C2H5LiO2 (Pbca), (110) surface
functional: ML-RPBE
CH3 adsorption energy (RPBE): 1.92 eV

Ta2CdTe2Ir(10-10) (#187)
functional: ML-r2SCAN
Ead of H using r²SCAN: -0.78 eV

Ca8Pt2Si(100) (#8)
functional: ML-RPBE
ΔE_N (RPBE): -1.00 eV

chromium niobate(100) (#109)
functional: ML-r2SCAN
Ead of N using r²SCAN: 1.50 eV

Sc2AgZn (Fm-3m), (221) surface
functional: ML-r2SCAN
E_ads of H2O (r2SCAN): -1.02 eV

Ca2SeO5(10-1) (#15)
functional: an ML model of the study of adsorption in HSE06 (starting from r²SCAN+rVV10's structures)
E_ads(O) from HSE06: 3.23 eV

Fe5Co24(001) (#2)
functional: ML-r2SCAN
Ead of H using r²SCAN: -0.62 eV

CoRu2As2(001) (#139)
functional: ML-RPBE
ΔE_N (RPBE): 0.83 eV